compound  functional  remark  electron barrier [eV]
a-Al0.8Nd0.2O1.5/GaN  ML-r2SCAN with hybrid band edges  a learned potential made the glass; this method failed a lab check; 4f levels left out  2.33
a-Al0.7La0.3O1.5/WSe2 monolayer  ML-r2SCAN with hybrid band edges  a learned potential made the glass; this method failed a lab check  2.18
amorphous Ga0.9Ta0.1O1.6 on Si  ML-r2SCAN with hybrid band edges  a learned potential made the glass; this method failed a lab check  -0.26
a-Ti0.6Al0.4O1.31N0.33/GaSb  ML-r2SCAN with hybrid band edges  a learned potential made the glass; this method failed a lab check  0.87
a-Sn0.7Hf0.3O2/4H-SiC  ML-r2SCAN with hybrid band edges  a learned potential made the glass; this method failed a lab check  -1.35
a-Si0.8Hf0.2O1.71N0.19/Ge  ML-r2SCAN with hybrid band edges  a learned potential made the glass; this method failed a lab check  3.85
a-Sn0.9Dy0.1O1.95/InAlAs2  ML-r2SCAN with hybrid band edges  a learned potential made the glass; this method failed a lab check; 4f levels left out  -1.14
amorphous BaBeO2 on GaN  ML-r2SCAN with hybrid band edges  a learned potential made the glass; this method failed a lab check  1.47
a-Ta0.7Cd0.3O2.05/GaN  ML-r2SCAN with hybrid band edges  a learned potential made the glass; this method failed a lab check  1.25
a-Si0.6Nb0.4O2.2/SiGe  ML-r2SCAN with hybrid band edges  a learned potential made the glass; this method failed a lab check  1.16
a-Zr0.7Sr0.3Se1.7/4H-SiC  ML-r2SCAN with hybrid band edges  a learned potential made the glass; this method failed a lab check  0.11
a-Fe0.5Zr0.5O1.5N0.17/GaN  ML-r2SCAN with hybrid band edges  a learned potential made the glass; this method failed a lab check  1.09
a-Nb0.7Si0.3O1.43N0.61/4H-SiC  ML-r2SCAN with hybrid band edges  a learned potential made the glass; this method failed a lab check  -0.32
amorphous Y0.7Zn0.3O1.35 on 4H-SiC  ML-r2SCAN with hybrid band edges  a learned potential made the glass; this method failed a lab check  -0.54
amorphous Sr2Ta2O7 on GaN  ML-r2SCAN with hybrid band edges  a learned potential made the glass; this method failed a lab check  1.87
a-Er0.5Ga0.5O0.91N0.39/WS2 monolayer  ML-r2SCAN with hybrid band edges  a learned potential made the glass; this method failed a lab check; 4f levels left out  1.61
a-Be0.6Mg0.4O1.03N0.11/GaN  ML-r2SCAN with hybrid band edges  a learned potential made the glass; this method failed a lab check  2.01
a-La0.9Sm0.1O1.5/GaN  ML-r2SCAN with hybrid band edges  a learned potential made the glass; this method failed a lab check; 4f levels left out  1.64
amorphous Zr0.9Ca0.1O1.9 on 4H-SiC  ML-r2SCAN with hybrid band edges  a learned potential made the glass; this method failed a lab check  0.32
a-Zr0.6Al0.4O1.54N0.17/MoTe2 monolayer  ML-r2SCAN with hybrid band edges  a learned potential made the glass; this method failed a lab check  1.34
amorphous In0.7Ta0.3O1.8 on GaN  ML-r2SCAN with hybrid band edges  a learned potential made the glass; this method failed a lab check  -0.50
amorphous Hf0.5Si0.5O1.45N0.36 on GaN  ML-r2SCAN with hybrid band edges  a learned potential made the glass; this method failed a lab check  2.38
a-Ta0.8Mg0.2O2.2/4H-SiC  ML-r2SCAN with hybrid band edges  a learned potential made the glass; this method failed a lab check  0.42
amorphous La0.8Sm0.2O1.29N0.14 on 4H-SiC  ML-r2SCAN with hybrid band edges  a learned potential made the glass; this method failed a lab check; 4f levels left out  -0.07
amorphous BaMgO2 on InAs  ML-r2SCAN with hybrid band edges  a learned potential made the glass; this method failed a lab check  2.82
amorphous Hf0.6Si0.4O2 on monolayer MoS2  ML-r2SCAN with hybrid band edges  a learned potential made the glass; this method failed a lab check  2.45
a-Ta0.6La0.4O1.8N0.2/GaN  ML-r2SCAN with hybrid band edges  a learned potential made the glass; this method failed a lab check  1.43
a-La0.7Al0.3O1.5/Si  ML-r2SCAN with hybrid band edges  a learned potential made the glass; this method failed a lab check  1.98
a-Al0.7Mg0.3O1.35/SiGe  ML-r2SCAN with hybrid band edges  a learned potential made the glass; this method failed a lab check  2.06
a-Hf0.8Zr0.2O2/MoSe2 monolayer  ML-r2SCAN with hybrid band edges  a learned potential made the glass; this method failed a lab check  1.79
a-Si0.7Lu0.3O1.13N0.48/GaN  ML-r2SCAN with hybrid band edges  a learned potential made the glass; this method failed a lab check  2.70
a-La0.6Si0.4O1.7/InAs  ML-r2SCAN with hybrid band edges  a learned potential made the glass; this method failed a lab check  3.96